# Predictions of a model fitted to DFT (not simulated directly)

[ML-r2SCAN] Mn5Ge3 deposited on InGaP2(001): energy per unit interface area = 1.9 J/m²
[ML-r2SCAN] YSe on Si(001), with segregated W: energy per unit interface area = 0.7 J/m²
[ML-r2SCAN] Hf2Au on BeTe(110): energy per unit interface area = 0.6 J/m²
[ML-r2SCAN] Hf3Rh5 deposited on 4H-SiC(000-1): energy per unit interface area = 1.5 J/m²
[ML-r2SCAN] VAu2 deposited on O-terminated diamond(100): energy per unit interface area = -2.9 J/m²
[ML-r2SCAN] GdSi deposited on InGaP2(110): energy per unit interface area = -0.6 J/m²
[ML-r2SCAN] YSi deposited on InGaAs2(110): energy per unit interface area = -0.5 J/m²
[ML-r2SCAN] LaSe on AlGaSb2(001): energy per unit interface area = 0.2 J/m²
[ML-r2SCAN] MoB deposited on AlGaSb2(001): energy per unit interface area = 1.5 J/m²
[ML-r2SCAN] YB2 deposited on Ge(110): energy per unit interface area = 0.5 J/m²
[ML-r2SCAN] La3Se4 deposited on Si(110): energy per unit interface area = 1.1 J/m²
[ML-r2SCAN] LaGa2 deposited on c-BN(110): energy per unit interface area = 3.2 J/m²